{"formula": "La14GaSn", "sg": "P-6m2", "xc": "ML-r²SCAN", "formation energy [eV/atom]": -0.19}
{"formula": "63TeO2·18SiO2·11TiO2·8BaO glass", "xc": "ML-r2SCAN with HSE06's shift", "remark": "a learned potential made the glass; this method failed a lab check", "predicted Tauc gap [eV]": 3.66}